Estimates for ideal, clean interfaces

When a ScB2(10-11)/Cu3Au(111) stack is calculated with surrogate r²SCAN+rVV10, the work of separation is 2.99 J/m².
We ran surrogate r²SCAN+rVV10 on a HoTe(100)/NbFeSb(100) stack (remark: this method failed a lab check: work of separation) and found that its work of separation is 2.01 J/m².
We ran surrogate r²SCAN+rVV10 on a SrTl(111)/Mo3Te4(10-11) stack and found that its work of separation is 1.47 J/m².
When Cr(110) on OsO2(101) (rutile structure) is calculated with surrogate r²SCAN+rVV10 (remark: this method has passed no lab check, and failed one on pairs that react), the work of separation is 4.66 J/m².
We ran surrogate r²SCAN+rVV10 on a NiS(02-21)/RbTmO2(10-14) stack (remark: this method failed a lab check: work of separation) and found that its work of separation is 0.82 J/m².
We ran surrogate r²SCAN+rVV10 on a Pd16S7(110)/TaRuSb(110) stack (remark: this method failed a lab check: work of separation) and found that its work of separation is 3.06 J/m².
We ran surrogate r²SCAN+rVV10 on Ni(001) on NiSi(111) (MnP structure) (remark: this method has passed no lab check, and failed one on pairs that react) and found that its work of separation is 4.38 J/m².
When a Pt(111)/YNi2(111) stack is calculated with surrogate r²SCAN+rVV10, the work of separation is 4.66 J/m².
We ran surrogate r²SCAN+rVV10 on a NdSb(100)/Ti2O3(11-20) stack and found that its work of separation is 1.31 J/m².
We ran surrogate r²SCAN+rVV10 on a Cd(0001)/BiTi8O7(010) stack and found that its work of separation is 1 J/m².
We ran surrogate r²SCAN+rVV10 on a CoB(001)/Dy(10-10) stack and found that its work of separation is 3.82 J/m².
When a Pt3Si(110)/TaON(100) stack is calculated with surrogate r²SCAN+rVV10 (remark: this method failed a lab check: work of separation), the work of separation is 1.5 J/m².
When an Au(100)/CdSnAs2(110) stack is calculated with surrogate r²SCAN+rVV10 (remark: this method failed a lab check: work of separation), the work of separation is 1.53 J/m².
We ran surrogate r²SCAN+rVV10 on a MnPt(001)/SrSe(100) stack (remark: this method failed a lab check: work of separation) and found that its work of separation is 1.12 J/m².
When Pt3Sn(111) on ZrO2(101) (tetragonal zirconia structure) is calculated with surrogate r²SCAN+rVV10 (remark: this method failed a lab check: a work of adhesion's change between two substrates), the work of separation is 0.93 J/m².
When a MgAl2O4(110)/HoAuSn(110) stack is calculated with surrogate r²SCAN+rVV10, the work of separation is 1.55 J/m².